ML estimates for possibly hypothetical materials (not calculations).

When monolayer WSe2 on WSi2(110) is calculated with ML-r²SCAN+rVV10, the unrelaxed work of separation is 0.67 J/m².
When ML BiOCl/RuO$_2$(110) is calculated with ML-r²SCAN+rVV10, the unrelaxed work of separation is 0.43 J/m².
We ran ML-r²SCAN+rVV10 on ML Sb$_2$Te$_3$/VSe$_2$ and found that its unrelaxed work of separation is 0.29 J/m².
We ran ML-r²SCAN+rVV10 on ML BiOBr/RuAl(110) and found that its unrelaxed work of separation is 0.51 J/m².
We ran ML-r²SCAN+rVV10 on ML h-BN/RhTe$_2$ and found that its unrelaxed work of separation is 0.25 J/m².
When monolayer phosphorene on ZrSiSe is calculated with ML-r²SCAN+rVV10, the unrelaxed work of separation is 0.30 J/m².
When monolayer WSi2N4 on Au(110) is calculated with ML-r²SCAN+rVV10, the unrelaxed work of separation is 0.51 J/m².
When ML WSi$_2$N$_4$/NbN(100) is calculated with ML-r²SCAN+rVV10, the unrelaxed work of separation is 0.57 J/m².
When ML GeS/Co(0001) is calculated with ML-r²SCAN+rVV10, the unrelaxed work of separation is 2.47 J/m².
We ran ML-r²SCAN+rVV10 on ML PbI$_2$/TiN(110) and found that its unrelaxed work of separation is 1.61 J/m².
We ran ML-r²SCAN+rVV10 on ML WSSe (S side down)/Cu(100) and found that its unrelaxed work of separation is 0.96 J/m².
We ran ML-r²SCAN+rVV10 on ML phosphorene/As(01-12) and found that its unrelaxed work of separation is 0.39 J/m².
When ML ZrS$_2$/Tl(10-10) is calculated with ML-r²SCAN+rVV10, the unrelaxed work of separation is 0.56 J/m².
When ML antimonene/Mg(10-10) is calculated with ML-r²SCAN+rVV10, the unrelaxed work of separation is 0.63 J/m².
When monolayer phosphorene on Ir(111) is calculated with ML-r²SCAN+rVV10, the unrelaxed work of separation is 3.42 J/m².
We ran ML-r²SCAN+rVV10 on ML ZrS$_3$/Al(110) and found that its unrelaxed work of separation is 1.38 J/m².
When ML MoSe$_2$/VSe$_2$ is calculated with ML-r²SCAN+rVV10, the unrelaxed work of separation is 0.32 J/m².
We ran ML-r²SCAN+rVV10 on ML antimonene/CoSi$_2$(111) and found that its unrelaxed work of separation is 0.79 J/m².
We ran ML-r²SCAN+rVV10 on monolayer PtS2 on Zn(0001) and found that its unrelaxed work of separation is 0.58 J/m².
When ML BiOI/Ta(111) is calculated with ML-r²SCAN+rVV10, the unrelaxed work of separation is 0.97 J/m².
When ML GaSe/Os(10-10) is calculated with ML-r²SCAN+rVV10, the unrelaxed work of separation is 1.21 J/m².
We ran ML-r²SCAN+rVV10 on ML BiOCl/AuAl$_2$(111) and found that its unrelaxed work of separation is 0.35 J/m².
We ran ML-r²SCAN+rVV10 on monolayer WSSe (Se side down) on Cu(110) and found that its unrelaxed work of separation is 0.87 J/m².
When ML MoTe$_2$/Au(100) is calculated with ML-r²SCAN+rVV10, the unrelaxed work of separation is 0.86 J/m².
When ML ZrSe$_3$/NbSe$_2$ is calculated with ML-r²SCAN+rVV10, the unrelaxed work of separation is 0.30 J/m².
When ML PtS$_2$/ZrN(100) is calculated with ML-r²SCAN+rVV10, the unrelaxed work of separation is 2.12 J/m².
We ran ML-r²SCAN+rVV10 on ML GeSe/PtTe and found that its unrelaxed work of separation is 0.39 J/m².
When monolayer ZrNCl on Ga(010) is calculated with ML-r²SCAN+rVV10, the unrelaxed work of separation is 0.19 J/m².
When ML SnSe/Pd(100) is calculated with ML-r²SCAN+rVV10, the unrelaxed work of separation is 2.52 J/m².
When ML ZrS$_2$/Au(100) is calculated with ML-r²SCAN+rVV10, the unrelaxed work of separation is 0.73 J/m².
We ran ML-r²SCAN+rVV10 on ML α-In$_2$Se$_3$ (octahedral In down)/CoSi$_2$(111) and found that its unrelaxed work of separation is 1.21 J/m².
We ran ML-r²SCAN+rVV10 on ML ZrSe$_2$/Pt$_3$Sn(111) and found that its unrelaxed work of separation is 0.99 J/m².